Surrogate-model predictions

Cu3TaSe4(100)/MgIn2S4(100) interface; ML-predicted r2SCAN+rVV10; separation work: 0.49 J/m2
I4/mmm Y2BiO2(001) on P-4m2 InGaAs2(001) [zincblende (100)]; ML-predicted r2SCAN+rVV10 (remark: this method failed a lab check: work of separation); separation work: 2.37 J/m2